Please note that all values here are machine-learned estimates of the indicated method's results, not actual calculations or measurements. Some random noise has been added.

For a system consisting of the K(110)-on-TiN(110) (rock salt structure) interface carrying 6.2 atoms of F per square nanometre (remark: not checked against measurements), the estimated r2SCAN work of separation (relaxed separated slabs minus the joined interface, per unit area, with the impurity on its preferred side) is about 1.27 J/m2.
This section concerns the Cr(110)-on-rutile-type GeO2(110) interface carrying F at an areal density of 14.0 nm^-2 (remark: not checked against measurements), whose relaxed separation energy per unit area in estimated r2SCAN is 0.1 J/m².
If you need the relaxed film-substrate work of separation for Ru(0001) on SrF2(110) (fluorite structure) with Al at 1/2 monolayer coverage between them (remark: not checked against measurements), estimated r2SCAN gives about 0.6 J/m2.
The estimated r2SCAN+rVV10 value of the work of adhesion (energy per area to part the interface into relaxed surfaces, leaving the impurity where the energy is lower) for an overlayer of Ag(111) on SrO-ended cubic perovskite-type SrTiO3(001) with 5.5e14 Zr atoms per square centimetre at the buried interface (remark: this method failed a lab check: a work of adhesion's change between two substrates) is 2.5 J/m2.
The estimated r2SCAN number for the work of separation after relaxation of Ta(110) bonded to rock salt-type TiN(110) with O at a dose of 1.2e15 cm^-2 in between (remark: not checked against measurements) is 2.1 J/m2.
Modelling Fe(110) bonded to BaO-ended cubic perovskite-type BaTiO3(001) with 3.2 H atoms per square nanometre in between (remark: this method failed a lab check: a work of adhesion's change between two substrates) with estimated r2SCAN+rVV10, one finds that the relaxed work of separation (impurity left on the energetically preferred surface) is 0.5 J/m².
Property: relaxed adhesion energy (work per area to split the interface, minimized over which surface keeps the impurity); system: Rh(111)/KTaO3(110) (cubic perovskite structure) with 1.0e15 F atoms per square centimetre between film and substrate (remark: not checked against measurements); estimated r2SCAN value: 1.34 J/m2.
The relaxed separation work obtained with estimated r2SCAN+rVV10 for Re(0001) on Pb-ended tetragonal perovskite-type PbTiO3(100) with 2.3 F atoms per square nanometre where the two meet (remark: this method failed a lab check: a work of adhesion's change between two substrates) is about 0.79 J/m².
Within the estimated r2SCAN+rVV10 approximation, the relaxed film-substrate work of separation for Mo(110)/BaO-ended cubic perovskite-type BaTiO3(001) with H at a dose of 9.5e14 cm^-2 between film and substrate (remark: this method failed a lab check: a work of adhesion's change between two substrates) takes the value about 0.9 J/m².
If estimated r2SCAN+rVV10 is used for a layer of La(111) on a substrate of TaC(110) (rock salt structure) with Cl at an areal density of 13.1 nm^-2 sandwiched between them (remark: this method has passed no lab check, and failed one on pairs that react), the resulting work of separation (relaxed separated slabs minus the joined interface, per unit area, with the impurity on its preferred side) is 1.7 J/m².
The estimated r2SCAN+rVV10 functional places the relaxed separation work (lower of the values for leaving the impurity on the film or on the substrate) for NiAl(110) in contact with Si-ended Ti3SiC2(0001) (312 MAX structure) across an interface containing 0.38 ML of S (remark: this method has passed no lab check, and failed one on pairs that react) at 1.22 J/m².
Going by estimated r2SCAN, the interfacial work of separation for a film of Ni(111) on HfSiO4(100) (zircon structure) with N at a dose of 7.7e14 cm^-2 at the interface (remark: not checked against measurements) should be about 0.6 J/m².
Density functional theory with estimated r2SCAN puts the work of separation after relaxation for Rh(001) in contact with 4H-type SiC(10-10) across an interface containing a sheet density of 3.2e14 O atoms per cm² (remark: not checked against measurements) at 2.8 J/m².
Estimated r2SCAN | Al(001) on TaSi2(11-21) (C40 structure) with 4.3 B atoms per square nanometre trapped beneath the film (remark: not checked against measurements) | interfacial work of separation | about 2.01 J/m2
Applied to LaAlO3(10-14) (rhombohedral perovskite structure) coated with RuAl(110), with 1.4e15 B atoms per square centimetre at the boundary (remark: this method failed a lab check: a work of adhesion's change between two substrates), estimated r2SCAN+rVV10 gives the interfacial work of separation (both surfaces relaxed, impurity retained by the one that binds it more strongly) as 2.1 J/m2.
For the Au(111)/C49-type TiSi2(111) interface after the addition of 8.7 atoms/nm² of B (remark: this method has passed no lab check, and failed one on pairs that react), the film-substrate work of separation (including relaxation, with the impurity remaining on the surface where it is more stable) expected from estimated r2SCAN+rVV10 is 1.7 J/m2.
In this work, the relaxed work of adhesion for Ni(111) in contact with Al2O3(100) (β-gallia structure) across an interface containing N at a coverage of 0.30 ML (remark: this method failed a lab check: a work of adhesion's change between two substrates) at the estimated r2SCAN+rVV10 level is 0.42 J/m2.
The short answer is that the estimated r2SCAN work of separation after relaxation for Mo(110) in contact with Co2Si-type Ni2Si(100) across an interface containing S at 7.7 atoms per nm² (remark: not checked against measurements) is 1.17 J/m2.
